| compound | symmetry | case | theory | remark | result |
|---|---|---|---|---|---|
| indium selenide (InSe) | R-3m | substitutional N impurity at the Se site | ML-hybrid DFT (HSE06) | further charges may be stable | (0/−1) level relative to the valence band maximum 0.24 eV |
| Al5C3N(0001) (P6_3/mmc) on top of ScNiSb(110) (F-43m) | - | - | ML-r2SCAN+rVV10 | this method failed a lab check | work of separation per unit area 1.08 J m-2 |
| lithium magnesium silicide (Li2MgSi) | P-43m | substitutional Al impurity at the Mg site | ML-r2SCAN with HSE06 band edges | further charges may be stable | (+1/0) level relative to the valence band maximum 0.45 eV |
| strontium niobium tungsten oxide (SrNbWO6) | Amm2 | - | ML-DFT (r2SCAN) | - | plasma energy ħω_p 2.21 eV |
| rubidium lead germanide (Rb2PbGe) | I-42d | - | ML-DFT (r2SCAN) | - | κ_L (avg., isotopically pure, 300 K, r2SCAN-BTE) 0.270 W/(m·K) |
| amorphous Si33.3Sr2.9O52.3N11.5 | - | - | ML-r2SCAN+rVV10 | a learned potential made the glass | gravimetric density 2.60 g/cm³ |
| ThN(100) (Fm-3m) on top of CoSi2(110) (Fm-3m) | - | - | ML-r2SCAN+rVV10 | this method failed a lab check | work of separation per unit area 2.84 J m-2 |
| KrCl2 | I4/mmm | - | ML-rev-vdW-DF2 | - | estimated VBM–CBM gap 1.72 eV |
| Ca2As2O7 | C2/c | - | ML-DFT (r2SCAN) | - | estimated VBM–CBM gap 4.42 eV |
| amorphous H50Fe28Zr18O4 at 2.336 g/cm³ | - | - | ML-DFT (r2SCAN) | a learned potential made the glass | ε_s 16.1 |
| zinc-blende SnGe | - | - | ML-DFT (r2SCAN) | - | room-temperature resistivity 33.5 μΩ-cm |
| Si1−xGex (x = 0.53125)–Ge heterointerface, (001) orientation, at the in-plane lattice constant of GaAs | - | - | ML-HSE06 with spin–orbit coupling | this method failed a lab check | conduction band offset ΔE_c (positive if lower in Si0.46875Ge0.53125) 0.25 eV |
| In(SeH)Se | Cc | - | ML-GW (G0W0@r2SCAN) | - | estimated VBM–CBM gap 2.57 eV |
| BaSrInH7S6 | P-1 | - | ML-r2SCAN+rVV10 | - | G-modulus 9.5 GPa |
| MgSbS2Cl | Pnma | substitutional Zn impurity at the Mg site | ML-hybrid DFT (HSE06) | further charges may be stable | (0/−1) level relative to the valence band maximum 2.66 eV |
| NbZn3Ga3 | R-3m | - | ML-DFT (r2SCAN) | - | estimated VBM–CBM gap 0.00 eV |
| amorphous titanium-gallium-antimony (79 at.% Ti, 15 at.% Ga and 6 at.% Sb) | - | - | ML-r2SCAN+rVV10 | a learned potential made the glass | gravimetric density 5.06 g/cm³ |
| Zr2Si/4H-SiC(000-1) | - | - | ML-DFT (r2SCAN) | - | interfacial energy σ 1.61 J m-2 |
| amorphous indium-selenium (12 at.% In and 88 at.% Se) | - | - | ML-r2SCAN+rVV10 | a learned potential made the glass | gravimetric density 4.62 g/cm³ |
| CaxPb1−xZrO3 (x = 0.5)–BaxSr1−xTiO3 (x = 0.5) heterointerface, (001) orientation, at the in-plane lattice constant of KTa0.75Sb0.25O3 | - | - | an ML model of a dielectric-dependent hybrid with spin–orbit coupling | this method failed a lab check | valence band offset ΔE_v (positive if lower in Ba0.5Sr0.5TiO3) 0.75 eV |
| amorphous germanium-arsenic-selenium (29 at.% Ge, 11 at.% As and 60 at.% Se) | - | - | ML-r2SCAN+D3 | a learned potential made the glass | E_form -0.13 eV atom⁻¹ |
| Cs2Ag2Te4S5O5 | Ima2 | - | ML-DFT (r2SCAN) | - | optical dielectric constant 5.28 |
| barium lutetium oxide (Ba2LuO4) | I4/mmm | (116) slab | ML-DFT (r2SCAN) | - | E_vac − E_F 4.09 eV |
| CdCl2(0001) (R-3m) on top of Ba3V2O8(0001) (R-3m) | - | - | ML-r2SCAN+rVV10 with HSE06 band edges | - | valence band offset ΔE_v (positive if lower in Ba3V2O8) -3.32 eV |